Estimated by a model fitted to DFT

| compound | theory | remark | work of separation [J/m²] |
|---|---|---|---|
| half-Heusler LiZnN (110) covered by perovskite LaLuO3 (001) | ML-predicted r2SCAN+rVV10 | - | 1.93 |
| orthorhombic CaSO4 (100) covered by hexagonal Pd2Si (10-10) | ML-predicted r2SCAN+rVV10 | this method failed a lab check: work of separation | 0.53 |